Calculated results with some random noise added

| Compound | Space group | System | Functional | Remark | Migration energy (along [0 0 1]) [eV] |
|---|---|---|---|---|---|
| Al2O3 | C2/m | Sn migration by the interstitial mechanism, θ-phase, charge +4 | approximate HSE06 | r2SCAN's barrier changed by +0.51 eV from the smaller supercell to the larger, so it may not be converged in the cell's size; In r2SCAN a form with the displaced host atom further from the guest, or the host further rearranged, lies up to 0.4 eV below the lowest compact form; The r2SCAN search in 100 sites also met a path whose top is at only about 1.6 eV | 1.88 |